Task: estimate the ML-hybrid DFT (HSE06) result for GaSb (100) (space group No. 216) (from the bulk band edges).
Answer: ionisation energy 4.58 eV

Q: What does ML-DFT (r2SCAN) give for Mg$_3$PtSe$_4$ (010) (space group No. 9) (from the bulk band edges)?
A: The ionisation energy is 5.52 eV.

Task: estimate the ML-DFT (r2SCAN) result for O$_5$SiSr$_3$ (101) (space group No. 140) (from the bulk band edges).
Answer: ionisation energy 4.91 eV

Task: estimate the ML-hybrid DFT (HSE06) result for ordered Hg$_{0.25}$Mg$_{0.75}$Se (114) (space group No. 115) (from the bulk band edges).
Answer: ionisation energy 6.43 eV

Task: estimate the ML-hybrid DFT (HSE06) result for CaO$_3$ (20$\bar{1}$) (space group No. 12) (from the bulk band edges).
Answer: ionisation energy 6.21 eV

Task: estimate the ML-r2SCAN+rVV10 result for KLuS$_2$ (10$\bar{1}$1) (space group No. 166) (from the bulk band edges).
Answer: ionisation energy 4.60 eV

Q: What does ML-hybrid DFT (HSE06) give for the (111) surface of Ba3Ca4Hf4N10 (space group Pn-3) (from the bulk band edges)?
A: The ionisation energy is 2.72 eV.

Q: What does ML-hybrid DFT (HSE06) give for Br$_4$K$_2$Pd (111) (space group No. 123) (from the bulk band edges)?
A: The ionisation energy is 6.95 eV.

Task: estimate the ML-r2SCAN+rVV10 result for Bi$_2$K$_3$LaTe$_6$ (310) (space group No. 12) (from the bulk band edges).
Answer: ionisation energy 4.95 eV

Task: estimate the ML-r2SCAN+U result for Ca$_3$Ga$_2$LuO$_{48}$P$_{12}$V$_7$ ($\bar{2}$11) (space group No. 1) (from the bulk band edges).
Answer: ionisation energy 5.91 eV

Q: What does ML-DFT (r2SCAN) give for BeS (021) (space group No. 62) (from the bulk band edges)?
A: The ionisation energy is 6.69 eV.

Q: What does ML-DFT (r2SCAN) give for AlBeGaO$_4$ (21$\bar{3}$1) (space group No. 148) (from the bulk band edges)?
A: The ionisation energy is 7.50 eV.

Task: estimate the ML-hybrid DFT (HSE06) result for the (110) surface of SnMo2O8 (space group Pmn21) (from the bulk band edges).
Answer: ionisation energy 10.43 eV

Task: estimate the ML-hybrid DFT (HSE06) result for Hg$_2$S$_8$TiY$_3$ (10$\bar{1}$1) (space group No. 166) (from the bulk band edges).
Answer: ionisation energy 5.22 eV

Q: What does ML-hybrid DFT (HSE06) give for the (131) surface of Ca5CuO6 (space group C2/m) (from the bulk band edges)?
A: The ionisation energy is 4.83 eV.

Q: What does ML-DFT (r2SCAN) give for N$_3$PSr$_2$ (001) (space group No. 64) (from the bulk band edges)?
A: The ionisation energy is 3.66 eV.

Task: estimate the ML-DFT (r2SCAN) result for Ca$_3$CdMgO$_5$ (11$\bar{2}$1) (space group No. 145) (from the bulk band edges).
Answer: ionisation energy 4.55 eV

Task: estimate the ML-hybrid DFT (HSE06) result for F$_{11}$Lu$_7$O$_5$ (100) (space group No. 5) (from the bulk band edges).
Answer: ionisation energy 8.05 eV

Q: What does ML-hybrid DFT (HSE06) give for Mg$_2$O$_4$Sn (110) (space group No. 74) (from the bulk band edges)?
A: The ionisation energy is 7.05 eV.

Task: estimate the ML-hybrid DFT (HSE06) result for AlBa$_2$ScTe$_5$ (100) (space group No. 36) (from the bulk band edges).
Answer: ionisation energy 4.88 eV

Q: What does ML-DFT (r2SCAN) give for the (010) surface of SrMgF4 (space group Cmc21) (from the bulk band edges)?
A: The ionisation energy is 8.91 eV.

Q: What does ML-DFT (r2SCAN) give for the (010) surface of Na2Zr(SeO3)2F2 (space group Cmce) (from the bulk band edges)?
A: The ionisation energy is 6.29 eV.

Task: estimate the ML-hybrid DFT (HSE06) result for Al$_7$As$_{10}$Ga$_2$In (110) (space group No. 44) (from the bulk band edges).
Answer: ionisation energy 5.55 eV

Q: What does ML-DFT (r2SCAN) give for Bi$_2$CuKS$_4$ (510) (space group No. 36) (from the bulk band edges)?
A: The ionisation energy is 4.48 eV.